Estimated by a model fitted to DFT

| crystal | space group | system | theory | result |
|---|---|---|---|---|
| monoclinic ZrO2 | - | Zr vacancy beside a Ga_Zr substitution | ML-estimated HSE06 | binding energy of the complex formed via Ga_Zr(0) + v_Zr(0) → Ga_Zr–v_Zr(0) 1.01 eV |
| alpha-quartz SiO2 | - | As on O's site next to interstitial F | surrogate HSE06 | binding energy when E_F lies at the valence band's top 3.44 eV |
| h-BN | - | Al replacing a B atom next to Zn substituting for B | ML-HSE06 | binding energy (positive if they attract) (Al_B(0) + Zn_B(0) → Al_B–Zn_B(0)) 0.33 eV |
| alpha-Ge | - | Bi_Ge substitution next to a Co_i interstitial | surrogate HSE06 | neutral binding energy -0.09 eV |
| 4H-SiC | - | Cl replacing a Si atom beside B on the C site | estimated HSE06 | equilibrium binding energy at mid-gap 2.21 eV |
| zircon-type HfSiO4 | - | nearest-neighbour pair of substitutional Y on the Hf site and La substituting for Si | estimated HSE06 | neutral-state association energy 1.17 eV |
| rutile TiO2 | - | one F atom in an interstitial position adjacent to the Be interstitial | ML-predicted HSE06 | stabilization energy of the pair in Be_i(+2) + F_i(-1) → Be_i–F_i(+1) 0.33 eV |
| diamond | - | carbon vacancy beside boron on the carbon site | ML-predicted HSE06 | binding energy (positive if they attract) (between neutral defects) 3.88 eV |
| α-Al2O3 | - | nearest-neighbour configuration of interstitial F and Cl at an interstitial site | ML-estimated HSE06 | Fermi-level-dependent binding energy at the valence band's top 0.35 eV |
| wurtzite AlN | P63mc | Cl_N-Sn_Al pair | estimated HSE06 | association energy for Cl_N(+2) + Sn_Al(+1) → Cl_N–Sn_Al(+3) -1.44 eV |
| silicon | - | single Na interstitial with the Al-on-Si substitution as its nearest neighbour | ML-HSE06 | binding energy (positive if they attract) (between neutral defects) 1.71 eV |
| 2H-MoS2 | P63/mmc | sulfur vacancy beside iron on the molybdenum site | surrogate HSE06 | charge-neutral pair binding energy 0.09 eV |